Values estimated by a neural network for possibly hypothetical materials.

With an ML model of a learned potential, we obtain for amorphous As26Sb20Ga11Te43 a density of 5.6 g/cm³.